TaRu(101) (P4/mmm) on Te3SeO8(001) (P-1) | ML-r2SCAN+rVV10 (remark: this method failed a lab check) | interfacial work of separation: 3.62 J m-2